Rough figures, taken from calculations and perturbed at random.

At the approximate r²SCAN (Ansatz, on VASP's structure) level, the shift of the electron barrier for Al substituting for Ge in the amorphous Ti0.50(Si,Ge)0.50 contact film on Si0.5Ge0.5 (site 17 with 5 Ti, 1 Ge and 3 Si neighbors, wide sample 3) is -0.1 eV.
Result for the Os3Ni/a-HfO2 interface (remark: a learned potential made the glass; doubtful), approximate r²SCAN with HSE06 band edges level, hole barrier: 3.57 eV.
Applied to Mg on Ga's site next to Te on P's site in zinc-blende GaP (F-43m), approximate r²SCAN gives the lowest energy found relative to the nearest pair (charge 0, 4.52 Å apart) as about 0.11 eV.
The predicted upper bound on the migration barrier (in all three dimensions) for the Mn–vacancy pair moving on the Ti sublattice in hcp Ti (P6_3/mmc, #194), using approximate r²SCAN, is about 0.68 eV.
Result for B migration by the interstitial mechanism in MgO (Fm-3m, rock-salt, charge +3), approximate HSE level, migration barrier (in all three dimensions): 2.3 eV.
For antimonene on SnS2 (remark: unreliable, as it has next to no gap; this method failed a lab check: barrier for holes), the hole barrier from the lower sheet into the upper at the approximate r²SCAN+rVV10 with HSE06 band edges level of theory is -2.18 eV.
The approximate r²SCAN prediction for the transition level above valence band (-2/-3) of the V_Zn-V_Zn complex in cubic ZnS (remark: v_Zn–v_Zn can rearrange into a lower defect) is 1.1 eV.
